Estimated by a model fitted to DFT

1. ZrSi(010) (Cmcm)/YbIn(111) (Pm$\bar{3}$m) stack: ML-estimated r2SCAN+rVV10 work of separation 1.99 J/m²
2. Er(0001) (P6$_{3}$/mmc)/Os(0001) (P6$_{3}$/mmc) stack: ML-estimated r2SCAN+rVV10 work of separation 4.38 J/m²
3. Pnma Sb2Se3(100) on P-43m Cu3NbSe4(110): ML-estimated r2SCAN+rVV10 work of separation 0.47 J/m²
4. CoPt(100) (P4/mmm)/W$_{2}$B(211) (I4/mcm) stack: ML-estimated r2SCAN+rVV10 work of separation 5.41 J/m²
5. Bi$_{2}$Se$_{3}$(0001) (R$\bar{3}$m)/PbF$_{2}$(111) (Fm$\bar{3}$m) stack: ML-estimated r2SCAN+rVV10 work of separation 0.35 J/m²
6. Ta(110) (Im$\bar{3}$m)/AcCl$_{3}$(10$\bar{1}$0) (P6$_{3}$/m) stack: ML-estimated r2SCAN+rVV10 (remark: this method failed a lab check: work of separation) work of separation 0.72 J/m²
7. R32 Ni3S2(10-11) on I-42d CdGeAs2(100): ML-estimated r2SCAN+rVV10 (remark: this method failed a lab check: work of separation) work of separation 1.2 J/m²
8. ThNiSn(100) (F$\bar{4}$3m)/FeF$_{2}$(110) (P4$_{2}$/mnm) stack: ML-estimated r2SCAN+rVV10 work of separation 1.48 J/m²